# Machine-learning estimates for materials that may not exist (not first-principles results)

Formula & Space group & System & Functional & Remark & Trap level Et − Ev (0/-1) [eV] \\
\hline
indium sulfide & I41/amd, no. 141 & Ca incorporated on the In sublattice & ML-r2SCAN with HSE06 band edges & further charges may be stable & 0.48 \\
alpha-lithium orthoborate & - & Fe incorporated on the Li sublattice & ML-r2SCAN with HSE06 band edges & further charges may be stable & 6.21 \\
ZnP2 & P43212 & Si on P's site & ML-DD-RSH-CAM & further charges may be stable & 0.87 \\
ZnCd7Se8 & P4/nnc & Cd vacancy & ML-r2SCAN+rVV10 with HSE06 band edges & further charges may be stable & 0.67 \\